# Surrogate-model predictions for materials that may not exist (not simulated directly)

Eu2Zn3Cr2Si5 (I-42m) / ML-r2SCAN / shear modulus: 56 GPa
orthorhombic Mg3Te2Se (Imm2, no. 44) / ML-r2SCAN+rVV10 / shear modulus: 14.6 GPa